Estimates, from a fitted model

# ML-estimated formation energy [eV atom⁻¹]
monoclinic Cd2S6 [#14] is -0.38
La5Sb24 is -0.50
BPF6 is -2.69
Ge3Se2 is -0.21
Ta5Ge3 is -0.40
HfBr4 [P2/c] is -1.58
Pd2Sb8Se3Br2 is -0.34
BiS0.55Se0.45I is -0.38